Machine-learning estimates, not calculations

- hexagonal WC(10-10) grown on rhombohedral NaScO$_{2}$(10-14): surrogate r2SCAN+rVV10 (remark: this method failed a lab check: work of separation) W$_{sep}$ 0.79 J m-2